Estimated by a model fitted to DFT

Compound & Symmetry & System & Functional & Remark & Result \\
\hline
cassiterite (SnO2) & - & La_Sn-V_Sn complex & ML-HSE06 & shallow levels aren't counted & -1/-2 thermodynamic level below the CBM 0.52 eV \\
wurtzite AlN & - & complex of one C atom in place of a host Al atom and Zn substituting for Al at nearest-neighbour separation & ML-predicted HSE06 & shallow levels aren't counted & position of the 0/-2 level above the VBM 4.52 eV \\
orthorhombic Si2N2O & - & germanium atom occupying a silicon site paired with a Cl_i interstitial & ML-HSE06 & - & pair binding energy at total charge +1 0.2 eV \\
zinc-blende ZnS & F-43m & first-neighbour pair formed by substitutional Al on the Zn site and an interstitial Fe atom & ML-estimated HSE06 & shallow levels aren't counted & position of the +3/+2 level above the VBM 0.34 eV \\
indium phosphide & F$\bar{4}$3m, no. 216 & vanadium hopping between interstitial positions, zinc-blende, q = +3 & ML-estimated DFT (r2SCAN) & - & migration barrier 1.44 eV \\
C & Fd-3m & O at a site normally held by C and an interstitial K atom on neighbouring sites & ML-predicted HSE06 & - & binding energy of the complex formed via O_C(-1) + K_i(+1) → O_C–K_i(0) 3.43 eV \\
germanium & - & extra Cr atom between lattice sites with S substituting for Ge as its nearest neighbour & ML-estimated HSE06 & - & binding energy (positive if they attract) (Fermi level at the conduction band's bottom) 1.39 eV \\
zinc-blende SiGe & F-43m & extra O atom between lattice sites and one Fe atom in an interstitial position side by side, an ordered alloy & estimated HSE06 & - & binding energy (positive if they attract) (Fermi level at the valence band's top) 0.41 eV \\
rutile GeO2 & P42/mnm & nearest-neighbor pair of strontium at a germanium site and sulfur at an oxygen site & surrogate HSE06 & shallow levels aren't counted & ε(+2/0) − E_V 1.68 eV \\
monoclinic ZrO2 & P21/c & Ti_Zr substitution paired with zinc in place of one zirconium atom & ML-predicted HSE06 & - & binding energy (positive if they attract) (Ti_Zr(-1) + Zn_Zr(-2) → Ti_Zr–Zn_Zr(-3)) -0.22 eV \\
bulk 2H-WS2 & - & mobile interstitial Mo with charge +3 & ML-estimated r2SCAN & - & activation energy for migration 1.38 eV \\
zinc-blende GaAs & - & Na at a Ga site next to a Na atom at an interstitial site & estimated HSE06 & - & binding energy of the complex formed via Na_Ga(-2) + Na_i(+1) → Na_Ga–Na_i(-1) 0.9 eV \\
3C-SiC & - & mobile interstitial Ta in charge state +2 & ML-r2SCAN & - & energy barrier for diffusion (excluding formation) 1.84 eV \\
h-BN & P63/mmc & substitutional aluminum on the boron sublattice paired with arsenic in place of one boron atom & ML-predicted HSE06 & - & binding energy of the pair in charge state +2 0.21 eV \\
wurtzite ZnO & P63mc & Ag on Zn's site next to Sr on Zn's site & estimated HSE06 & - & defect-pair binding energy for Ag_Zn(+1) + Sr_Zn(0) → Ag_Zn–Sr_Zn(+1) 0.09 eV \\
Ni & Fm-3m & Pt_Ni–V_Ni pair, fcc & ML-predicted r2SCAN & - & hopping barrier for long-range diffusion 1.42 eV \\
α-Al2O3 & - & Ca_Al-N_i complex & surrogate HSE06 & - & Fermi-level-dependent binding energy at mid-gap -0.05 eV \\
β-Ga2O3 & - & first-neighbour pair formed by Mo on the Ga sublattice and the Sn_Ga substitutional defect & estimated HSE06 & shallow levels aren't counted & (+4/+3) level measured from the valence band maximum 1.01 eV \\
monoclinic HfO2 & P21/c & Nb_Hf-Li_i complex & ML-predicted HSE06 & - & binding energy of the complex formed via Nb_Hf(-1) + Li_i(-1) → Nb_Hf–Li_i(-2) 0.12 eV \\
rock-salt TiN & - & Zn_N + V_N complex & surrogate r2SCAN & - & migration barrier 3.38 eV \\
quartz (SiO2) & P3221 & 1NN complex of F occupying one O site with substitutional P on the O site & ML-estimated HSE06 & shallow levels aren't counted & 0/-2 level, VBM-referenced 6.7 eV \\
cuprite Cu2O & - & interstitial Ni atoms carrying total charge +2 & ML-r2SCAN & - & kinetic barrier to long-range diffusion 0.75 eV \\
silicon & - & Cr atom at an interstitial site next to interstitial Fe & estimated HSE06 & - & neutral-state association energy 0.56 eV \\
hexagonal La2O3 & - & interstitial Mn atom paired with F at a site normally held by O at nearest-neighbour distance & ML-predicted HSE06 & shallow levels aren't counted & transition level above valence band (+5/+4) 1.34 eV \\